Properties predicted by machine learning for real and hypothetical materials (not simulated directly)

When Ru(0001) on Ta2B(101) (CuAl2 structure) is calculated with ML-r²SCAN+rVV10, the metal–substrate distance is 1.87 Å.
We ran ML-r2SCAN meta-GGA on CuSi3Pd12Au (space group C2/c) and found that its CIE 1976 lightness is 80.2.
When PSSc₄Se₂ (space group P2/m, No. 10) is calculated with ML-r2SCAN meta-GGA, the visible light transmittance of a 10 nm film is 66.2 %.
We ran ML-r2SCAN meta-GGA on Cr₂MoSi₆ (space group C222, No. 21) (temperature: 300 K) and found that its isochoric heat capacity per unit volume is 2.79 MJ/(m³ K).
We ran ML-r²SCAN+U on FeK₂O₆Se₂ (space group R3̄m, No. 166) (temperature: 300 K) and found that its median mean free path of heat-carrying phonons is 5.4 nm.
We ran ML-r2SCAN meta-GGA on CaHfLa₂O₆ (space group R3, No. 146) and found that its m_h* (∥ c) is 3.9 m₀.
We ran ML-r2SCAN meta-GGA on In3Ga10NiSnPd5 (space group R3m) and found that its energetic preference for ferromagnetism over the lowest-lying alternative ordering is -2 meV per magnetic atom.
We ran ML-r²SCAN+rVV10 on BaCuAuSb2 (space group I-4m2) and found that its reflectance at 450 nm is 48.1 %.